These calculated values have been blurred a little, so none is exact.

In this work, the binding energy (positive if they attract) (between neutral defects) for In at the Ga position next to O at the N position in wurtzite gallium nitride (P6$_{3}$mc) at the approximate DFT-HSE06 level is -0.34 eV.
For reference, the approximate DFT-r2SCAN segregation energy at the deepest site for Au with Ir in solid solution (700 K) is about 0.15 eV.
When Ti with Nb in solid solution (600 K) is treated with approximate DFT-r2SCAN, the segregation energy at the deepest site is about 0.05 eV.
Modelling a substitutional Al dopant next to a substitutional Al dopant in diamond-cubic germanium (Fd$\bar{3}$m) (remark: Al_Ge–Al_Ge(0) may not be converged) with approximate DFT-HSE06, one finds that the binding energy (positive if they attract) (Fermi level at the valence band's top) is about -0.03 eV.
